Formula  Space group  System  Method  Remark  Result
Ba₃(HPO₄)(SeO₃)₂·H₂O (211̄)  P1̄, No. 2  from the bulk band edges  ML-HSE06  -  ionization potential (IP) 7.18 eV
LaB₁₂ (211)  Fm3̄m, No. 225  -  ML-r2SCAN  -  E_surf 2.69 J m⁻²
RhAg₄Tl₃Be₂F₁₄  P1, No. 1  interstitial F diffusion, ion charge: 2, path: the easiest  ML-r²SCAN on a learned potential's paths  -  E_m 0.38 eV
film of Zr(0001) on Ni₂Si(100) (Co2Si type)  -  -  ML-r²SCAN+rVV10  this method failed a lab check  reversible work per unit area to separate the interface into two free surfaces 4.32 J m⁻²
Ni₁₀Zn₅V₃Ti₂  Cmcm, No. 63  -  ML-r2SCAN  -  G 67 GPa
K2CuVSe2S2  Fdd2  (111) surface, from the bulk band edges  ML-HSE06  -  ionization potential (IP) 4.99 eV
ZnHo₂ (001)  Pnma, No. 62  -  ML-r2SCAN  -  E_surf 1.24 J m⁻²
Ga₄GeSiAs₄  Imm2, No. 44  -  ML-HSE06  -  estimated VBM–CBM gap 1.42 eV
GeSe monolayer supported on Mo(111)  -  -  ML-r²SCAN+rVV10 with HSE06 band edges  this method failed a lab check  n-type barrier height 1.04 eV
film of Sn(100) on KTaO₃(110) (cubic perovskite type)  -  -  ML-r²SCAN+rVV10  this method failed a lab check  reversible work per unit area to separate the interface into two free surfaces 0.53 J m⁻²
C15 Mg₂Th  -  -  ML-r2SCAN  -  G 26.5 GPa
fcc Ag(100) on top of tetragonal BaCu₂O₂(112)  -  -  ML-r²SCAN+rVV10 with HSE06 band edges  this method failed a lab check  n-type barrier height 1.20 eV